These calculated values have been blurred a little, so none is exact.

Going by approximate r2SCAN meta-GGA, the conduction band discontinuity ΔE$_c$ (positive if higher in Ge) for the interface of Ge on Si0.25Ge0.75(001) (remark: the alloy is an ordered stand-in) should be 0.04 eV.
For a system consisting of the interface of Ge on Si(110), the approximate HSE06 hybrid DFT conduction band discontinuity ΔE$_c$ (positive if higher in Ge) is 0.0 eV.
The approximate r2SCAN meta-GGA data give the conduction band discontinuity ΔE$_c$ (positive if higher in Al$_{0.5}$Ga$_{0.5}$As) for the junction between the Al$_{0.5}$Ga$_{0.5}$As layer and the underlying (001)-oriented GaAs as 0.33 eV.
The value we adopt for the approximate HSE06 hybrid DFT conduction band discontinuity ΔE$_c$ (positive if higher in Si$_{0.75}$Ge$_{0.25}$) of the interface between the Si$_{0.75}$Ge$_{0.25}$ film and the Si(110) substrate (remark: the alloy is an ordered stand-in) is -0.04 eV.
Evaluating the conduction band discontinuity ΔE$_c$ (positive if higher in In$_{0.5}$Al$_{0.5}$P) for the interface of In0.5Al0.5P on In0.5Ga0.5P(001) with approximate r2SCAN meta-GGA gives 0.2 eV.
Approximate r2SCAN meta-GGA puts the conduction band discontinuity ΔE$_c$ (positive if higher in In$_{0.5}$Ga$_{0.5}$P) for the junction between the In$_{0.5}$Ga$_{0.5}$P layer and the underlying (001)-oriented GaAs at about 0.25 eV.
If you need the conduction band discontinuity ΔE$_c$ (positive if higher in Ge) for the interface between Ge and the Si(001) substrate, approximate HSE06 hybrid DFT gives 0.23 eV.
Property: conduction band discontinuity ΔE$_c$ (positive if higher in In$_{0.5}$Al$_{0.5}$As); system: the junction between the In$_{0.5}$Al$_{0.5}$As layer and the underlying (001)-oriented InP; approximate r2SCAN meta-GGA value: 0.21 eV.
Applied to the interface of Si0.75Ge0.25 on Si(110) (remark: the alloy is an ordered stand-in), approximate HSE06 hybrid DFT gives the conduction band discontinuity ΔE$_c$ (positive if higher in Si$_{0.75}$Ge$_{0.25}$) as -0.23 eV.
As for the interface of In0.25Ga0.75N on GaN(0001), the conduction band discontinuity ΔE$_c$ (positive if higher in In$_{0.25}$Ga$_{0.75}$N) with approximate HSE06 hybrid DFT comes out at about -0.65 eV.
Approximate r2SCAN meta-GGA puts the conduction band discontinuity ΔE$_c$ (positive if higher in In$_{0.25}$Ga$_{0.75}$As) for the junction between the In$_{0.25}$Ga$_{0.75}$As layer and the underlying (001)-oriented GaAs at about -0.22 eV.
Note that the approximate HSE06 hybrid DFT conduction band discontinuity ΔE$_c$ (positive if higher in InAs) for the junction between the InAs layer and the underlying (001)-oriented GaSb is about -0.93 eV.
Result for the interface of Si on Si0.75Ge0.25(001) (remark: the alloy is an ordered stand-in), approximate HSE06 hybrid DFT level, conduction band discontinuity ΔE$_c$ (positive if higher in Si): about 0.02 eV.
For the interface between the GaAs film and the Ge(001) substrate, the conduction band discontinuity ΔE$_c$ (positive if higher in GaAs) at the approximate HSE06 hybrid DFT level of theory is about -0.3 eV.
If approximate r2SCAN meta-GGA is used for the junction between the In$_{0.5}$Al$_{0.5}$P layer and the underlying (001)-oriented In$_{0.5}$Ga$_{0.5}$P, the resulting conduction band discontinuity ΔE$_c$ (positive if higher in In$_{0.5}$Al$_{0.5}$P) is 0.31 eV.
Based on approximate r2SCAN meta-GGA, the conduction band discontinuity ΔE$_c$ (positive if higher in Al$_{0.25}$Ga$_{0.75}$N) for the junction between the Al$_{0.25}$Ga$_{0.75}$N layer and the underlying (0001)-oriented GaN is estimated at 0.3 eV.
Modelling the interface between the GaAs film and the Ge(110) substrate with approximate HSE06 hybrid DFT, one finds that the conduction band discontinuity ΔE$_c$ (positive if higher in GaAs) is about -0.10 eV.
The conduction band discontinuity ΔE$_c$ (positive if higher in GaAs) for the interface between the GaAs film and the Ge(001) substrate, according to approximate r2SCAN meta-GGA, is -0.24 eV.
